* A15 Cr, niobium dissolved at low concentration: ML-DFT (r2SCAN) enthalpy of dissolution of the solute from its elemental form 1.02 eV